Q: What does ML-HSE give for the P<sub>Si</sub> defect in Cu<sub>2</sub>HgSiTe<sub>4</sub> (#121) (remark: further charges may be stable)?
A: The transition level above valence band (+1/0) is 0.62 eV.